ML estimates for real and hypothetical materials.

hexagonal Ta₃Sn₅O₁₂F [P6₃/m, #176]
functional: ML-r²SCAN
effective mass of a hole (m*_h): 2.85 mₑ

monoclinic zirconium tungstate [C2/c, #15]
functional: ML-r²SCAN
low-frequency dielectric constant: 13.4

amorphous HfO₂ with a MoPb overlayer, with 7 O/nm² at the interface
functional: ML-r²SCAN
remark: a learned potential made the glass; this method failed a lab check
effective work function of the metal on the dielectric: 4.66 eV

amorphous B57Mg28Si15 oxide
functional: ML-r2SCAN+rVV10
remark: a learned potential made the glass
E-modulus: 60 GPa

monoclinic Rb₂Ba(SO₄)₂·6H₂O [P2₁/c, #14]
functional: ML-r²SCAN
shear modulus μ: 9.8 GPa

monoclinic Sb₄TeSe₅ [P2₁/c, #14], Teᵢ
functional: ML-HSE
remark: further charges may be stable
(0/+) level relative to the valence band maximum: 0.54 eV

monoclinic AlCaNaTeO₆ [P2₁, #4]
functional: ML-r2SCAN+rVV10
conduction-band effective mass: 0.48 mₑ

HfOs on a ZnO(101̄0) substrate
functional: ML-r²SCAN
γ_int: -1.11 J m-2

Al₃₀.₅Hf₇.₅Zr₁.₆O₅₃.₁N₇.₂ glass
functional: ML-r2SCAN with HSE06's shift
remark: a learned potential made the glass; this method failed a lab check
predicted Tauc gap: 4.87 eV

silicon-arsenic-antimony-tellurium glass (28 at.% Si, 16 at.% As, 28 at.% Sb and 28 at.% Te)
functional: ML-r2SCAN with HSE06's shift
remark: a learned potential made the glass; this method failed a lab check
predicted Tauc gap: 0.59 eV

trigonal Be₅P₂N₃O₁₅F₅ [P321, #150]
functional: ML-r2SCAN+rVV10
predicted energy band gap: 3.40 eV

P-3m1 SrMg2As2(10-11) on Pnma SrY2O4(100)
functional: ML-r2SCAN+rVV10 with HSE06 band edges
VBM of SrMg₂As₂ relative to SrY₂O₄: 2.68 eV

SrAl2O4 [P63], interstitial Al
functional: ML-HSE
remark: further charges may be stable
(0/+) level relative to the valence band maximum: 5.48 eV

Mg3Ta6O11 [P-3m1], Mg migration by the vacancy mechanism, charge: 2, path: the easiest
functional: ML-HSE06 on a learned potential's paths
migration barrier E_m: 1.27 eV

monoclinic palladium selenite [C2/m, #12], Li_O
functional: ML-HSE
remark: further charges may be stable
(0/+) level relative to the valence band maximum: 1.06 eV

cubic La(100)/IrP₃(100) stack
functional: ML-r2SCAN+rVV10 with HSE06 band edges
remark: this method failed a lab check
electron barrier height: 1.03 eV

orthorhombic Al₈SbP₇ [Ima2, #46]
functional: ML-HSE
predicted energy band gap: 1.79 eV

In6SnCl8 [R-3]
functional: ML-r2SCAN+rVV10
predicted energy band gap: 2.56 eV

monoclinic Sn₂NbTi₈ [P2/m, #10]
functional: ML-r²SCAN
formation enthalpy: -0.19 eV atom⁻¹

Ba3V4Ag3 [C2/m]
functional: ML-r2SCAN, quasi-harmonic to first order
r2SCAN-calculated average linear thermal expansivity at room temperature: 16.4 ×10⁻⁶ K⁻¹

cubic Sn₁₅AgTe₁₆ [Im3̄m, #229]
functional: ML-r2SCAN+rVV10
plasma frequency: 2.77 eV

Pd5Pt6Au [Immm]
functional: ML-r²SCAN
plasma frequency: 5.38 eV

ErAuSn(100)/MgV₂O₆(001) stack
functional: ML-r2SCAN+rVV10
remark: this method failed a lab check
ideal work of separation (W_sep): 1.14 J m-2

Ba4SrCrTi8B4O28 [Fmm2], (100) surface
functional: ML-r²SCAN
E_surf: 1.07 J m-2